Within ML-r2SCAN+rVV10, amorphous Si85Zr9Ba6 oxide (remark: a learned potential made the glass) is found to have a formation energy relative to the pure elements of -3.06 eV atom⁻¹.
Within ML-r2SCAN+rVV10, a-Ti₀.₈₃Lu₀.₁Bi₀.₀₇O₁.₉₂ (remark: a learned potential made the glass) is found to have a formation energy relative to the pure elements of -3.26 eV atom⁻¹.